Surrogate-model predictions

crystal, functional, remark, result
Cd(0001) on Si3N4(10−10) (α-silicon nitride structure), ML-predicted r²SCAN+rVV10, this method failed its lab check, interface separation energy 1.13 J m⁻²
orthorhombic GeF2(100) covered by marcasite-type NiSb2(010), ML-predicted r²SCAN+rVV10, this method failed a lab check: work of separation, work of separation per unit area 0.5 J m⁻²
P-421c Pd4S(100) on Cc Cu2SiS3(010), ML-predicted r²SCAN+rVV10, this method failed a lab check: work of separation, work of separation per unit area 2.02 J m⁻²
chalcopyrite CuBS2(110) covered by hexagonal Ru(0001), ML-predicted r²SCAN+rVV10, this method failed a lab check: work of separation, work of separation per unit area 1.82 J m⁻²
R32 Ni3S2(01-12) on Pm-3m FeCo(110), ML-predicted r²SCAN+rVV10, -, work of separation per unit area 3.19 J m⁻²
β-W(100) covered by cubic VH2(110), ML-predicted r²SCAN+rVV10, -, work of separation per unit area 4.32 J m⁻²
Pm-3n Nb3Te(110) on Fm-3m Mg2Ge(110), ML-predicted r²SCAN+rVV10, this method failed a lab check: work of separation, work of separation per unit area 2.62 J m⁻²
SrMoO4(112) covered by Al(001), ML-predicted r²SCAN+rVV10, this method failed a lab check: a work of adhesion's change between two substrates, interface separation energy 0.74 J m⁻²
orthorhombic Si2CN4(100) covered by cubic HfRu(100), ML-predicted r²SCAN+rVV10, this method failed a lab check: work of separation, work of separation per unit area 2.68 J m⁻²
corundum-type Mg4Nb2O9(0001) covered by tetragonal CrO2(101), ML-predicted r²SCAN+rVV10, this method failed a lab check: work of separation, work of separation per unit area 1.17 J m⁻²
F-43m CuI(100) on Pm-3m BaSnO3(110), ML-predicted r²SCAN+rVV10, -, work of separation per unit area 0.74 J m⁻²
Fm-3m TiC(100) on P4/nmm BaHCl(001), ML-predicted r²SCAN+rVV10, this method failed a lab check: work of separation, work of separation per unit area 0.47 J m⁻²
orthorhombic GeS(100) covered by hexagonal PdTe(10-10), ML-predicted r²SCAN+rVV10, this method failed a lab check: work of separation, work of separation per unit area 0.34 J m⁻²
rhombohedral BiFeO3(11-20) covered by cubic SrF2(110), ML-predicted r²SCAN+rVV10, -, work of separation per unit area 1.03 J m⁻²
cubic TaIr3(100) covered by cubic V3Si(110), ML-predicted r²SCAN+rVV10, -, work of separation per unit area 5.84 J m⁻²
P63/mmc Co(0001) on Imm2 Cu2SnTe3(121), ML-predicted r²SCAN+rVV10, -, work of separation per unit area 1.85 J m⁻²
L10 NbIr(101) covered by orthorhombic Cu2SnTe3(101), ML-predicted r²SCAN+rVV10, -, work of separation per unit area 2.2 J m⁻²
tetragonal BaS3(101) covered by cubic Mg2Sn(111), ML-predicted r²SCAN+rVV10, -, work of separation per unit area 0.77 J m⁻²
rhombohedral Ba2BiSbO6(10-14) covered by monoclinic Ga2Se3(010), ML-predicted r²SCAN+rVV10, -, work of separation per unit area 0.63 J m⁻²
P4/nmm ZrSiS(001) on Fddd BaAu2P4(001), ML-predicted r²SCAN+rVV10, this method failed a lab check: work of separation, work of separation per unit area 0.46 J m⁻²
Ag(001) on CoSi(110) (FeSi structure), ML-predicted r²SCAN+rVV10, "this method has passed no lab check, and failed one on pairs that react", interface separation energy 2.14 J m⁻²
tetragonal VNi3(101) covered by α-MoGe2(001), ML-predicted r²SCAN+rVV10, -, work of separation per unit area 4.49 J m⁻²
zircon-type ZrSiO4(100) covered by zinc-blende BeTe(111)B, ML-predicted r²SCAN+rVV10, -, work of separation per unit area 0.84 J m⁻²
orthorhombic Sr2Si(100) covered by β-Mo2N(101), ML-predicted r²SCAN+rVV10, this method failed a lab check: work of separation, work of separation per unit area 2.1 J m⁻²
Pnnm Zr2Se(100) on Cc Cu2GeS3(010), ML-predicted r²SCAN+rVV10, this method failed a lab check: work of separation, work of separation per unit area 1.86 J m⁻²
tetragonal RbN3(001) covered by tetragonal MoSi2(001), ML-predicted r²SCAN+rVV10, this method failed a lab check: work of separation, work of separation per unit area 0.99 J m⁻²
antiperovskite Na3OCl(110) covered by cubic Pd3Sn(110), ML-predicted r²SCAN+rVV10, this method failed a lab check: work of separation, work of separation per unit area 1.03 J m⁻²
MoSi2-type TaNi2(110) covered by trigonal Co2AlSi2(01-11), ML-predicted r²SCAN+rVV10, -, work of separation per unit area 3.91 J m⁻²
tetragonal GeO2(100) covered by hexagonal WC(10-11), ML-predicted r²SCAN+rVV10, this method failed a lab check: work of separation, work of separation per unit area 2.76 J m⁻²
B27-TiB(001) covered by L21 Co2FeAl(100), ML-predicted r²SCAN+rVV10, -, work of separation per unit area 4.63 J m⁻²
tetragonal Cu2ZnSnSe4(100) covered by Pu2C3-type Y2C3(100), ML-predicted r²SCAN+rVV10, this method failed a lab check: work of separation, work of separation per unit area 2.1 J m⁻²
hexagonal Li3P(0001) covered by pyrite-type PdAs2(111), ML-predicted r²SCAN+rVV10, this method failed a lab check: work of separation, work of separation per unit area 1.55 J m⁻²